{"formula": "amorphous SiO2/HfO2 with an oxide layer of 50% Lu and 50% W, at 3.6×10¹⁴ cations/cm²", "xc": "ML-r²SCAN", "remark": "a learned potential made the glass; this method failed a lab check; the HfO2 is largely crystalline", "gate threshold voltage shift [V]": -0.099}
{"formula": "amorphous SiO2/HfO2 stack with an oxide layer whose cations are 50% technetium and 50% scandium", "xc": "ML-r²SCAN", "remark": "a learned potential made the glass; this method failed a lab check; the HfO2 is largely crystalline", "gate threshold voltage shift [V]": -0.208}
{"formula": "amorphous SiO2/HfO2 with an oxide layer of 75% Be and 25% Bi", "xc": "ML-r²SCAN", "remark": "a learned potential made the glass; this method failed a lab check; the HfO2 is largely crystalline", "gate threshold voltage shift [V]": -0.178}
{"formula": "amorphous SiO2/HfO2 stack with an oxide layer whose cations are 75% germanium and 25% actinium", "xc": "ML-r²SCAN", "remark": "a learned potential made the glass; this method failed a lab check; the HfO2 is largely crystalline", "gate threshold voltage shift [V]": -0.255}